Rough figures, taken from calculations and perturbed at random

approximate HSE06 run on HfZrO₄ (hafnium zirconate) [#7], complex of La incorporated on the Hf sublattice and an O vacancy defect (La_{Hf}–Vac_{O}), alloy in an ordered configuration finished: binding energy (positive if they attract) (La_Hf(-1) + v_O(-2) → La_Hf–v_O(-3)) = 0.18 eV
approximate HSE06 run on bixbyite In2O3 [Ia-3], F on O's site next to Mo on In's site finished: binding energy (positive if they attract) (between neutral defects) = -0.7 eV
approximate HSE06 run on wurtzite gallium(III) nitride, complex of Mg incorporated on the Ga sublattice and S incorporated on the N sublattice (Mg_{Ga}–S_{N}) finished: binding energy (positive if they attract) (Mg_Ga(-1) + S_N(+1) → Mg_Ga–S_N(0)) = 0.36 eV
approximate HSE06 run on elemental silicon-I, complex of substitutional Ga and an interstitial C atom (Ga_{Si}–Cᵢ) finished: binding energy (positive if they attract) (Fermi level at mid-gap) = 0.53 eV
approximate HSE06 run on β-gallia [#12], complex of Zn incorporated on the Ga sublattice and Zn incorporated on the Ga sublattice (Zn_{Ga}–Zn_{Ga}) finished: binding energy (positive if they attract) (between neutral defects) = 0.87 eV
approximate HSE06 run on w-aluminium nitride, complex of O incorporated on the N sublattice and Y incorporated on the Al sublattice (O_{N}–Y_{Al}) finished: binding energy (positive if they attract) (Fermi level at the conduction band's bottom) = 0.98 eV
approximate HSE06 run on BN (boron nitride) [#216], complex of Be incorporated on the B sublattice and a B vacancy defect (Be_{B}–Vac_{B}) (remark: Be_B–v_B(-4) may not be converged; Be_B–v_B can rearrange into a lower defect; v_B(-3) may not be converged) finished: binding energy (positive if they attract) (Be_B(-1) + v_B(-3) → Be_B–v_B(-4)) = -2.83 eV
approximate HSE06 run on zircon-type hafnium orthosilicate, complex of N incorporated on the O sublattice and a Si-on-Hf antisite defect (N_{O}–Si_{Hf}) finished: binding energy (positive if they attract) (N_O(+3) + Si_Hf(0) → N_O–Si_Hf(+3)) = 4.24 eV